Within ML-r2SCAN+rVV10, tetragonal Mn32Cu7IrSm16 [No. 121] is found to have a density of 7.6 g/cm^3.
hexagonal Mo8In3Zn9Ti4Ca6 [No. 191] was studied in ML-DFT-r2SCAN, where its density equals 6.2 g/cm^3.
Within ML-DFT-r2SCAN, tetragonal BiPd6Cr [No. 123] is found to have a density of 12 g/cm^3.
Within ML-DFT-r2SCAN, triclinic Fe6Si2Ni5Sn12Pt9 [No. 1] is found to have a density of 11 g/cm^3.
Within ML-r2SCAN+U+rVV10, monoclinic CoO2Br2 [No. 13] is found to have a density of 3.5 g/cm^3.
Within ML-DFT-r2SCAN, TiNb(PO4)3 [R-3] is found to have a density of 3.0 g/cm^3.
Within ML-DFT-HSE06, tetragonal CdAs2O6 [No. 136] is found to have a density of 6.4 g/cm^3.
Cs9MgCo2Sn6Au9 [P3] was studied in ML-DFT-r2SCAN, where its density equals 6.4 g/cm^3.
triclinic PdAg3YO4 [No. 1] was studied in ML-DFT-r2SCAN, where its density equals 7.6 g/cm^3.
orthorhombic Ca5Ru2Cs [No. 71] was studied in ML-DFT-r2SCAN, where its density equals 3.1 g/cm^3.
Within ML-HSEsol, tetragonal InBi8Rb7Tl16Cl48 [No. 87] is found to have a density of 4.9 g/cm^3.
triclinic C22H24La2O16 [No. 2] was studied in ML-r2SCAN+rVV10, where its density equals 2.1 g/cm^3.
Within ML-DFT-r2SCAN, orthorhombic Ga5Pd3Ca2 [No. 20] is found to have a density of 6.7 g/cm^3.
Within ML-DFT-r2SCAN, triclinic Mo3Bi4Ni4Nb5Mg5 [No. 1] is found to have a density of 8.3 g/cm^3.
rhombohedral Ag15Ga2Zn2Y5 [No. 160] was studied in ML-DFT-r2SCAN, where its density equals 8.2 g/cm^3.
Within ML-DFT-r2SCAN, hexagonal SnAgFe5Al2Sc [No. 174] is found to have a density of 6.7 g/cm^3.
Within ML-r2SCAN+rVV10, triclinic C12H8Cl2N2O5 [No. 2] is found to have a density of 1.8 g/cm^3.
monoclinic Y6As3TeSe2 [No. 12] was studied in ML-r2SCAN+rVV10, where its density equals 5.8 g/cm^3.
Within ML-r2SCAN+rVV10, monoclinic SnTeO4 [No. 4] is found to have a density of 6.4 g/cm^3.
Within ML-HSE06+D3, tetragonal Al2CS [No. 122] is found to have a density of 2.7 g/cm^3.
Within ML-DFT-r2SCAN, Li3Ga2CuGe2 [R3m] is found to have a density of 4.8 g/cm^3.
triclinic SnIrW2 [No. 1] was studied in ML-DFT-r2SCAN, where its density equals 16 g/cm^3.
hexagonal Pd6LaSi3 [No. 187] was studied in ML-DFT-r2SCAN, where its density equals 8.8 g/cm^3.
tetragonal BiSnInV4Ti4 [No. 123] was studied in ML-DFT-r2SCAN, where its density equals 7.1 g/cm^3.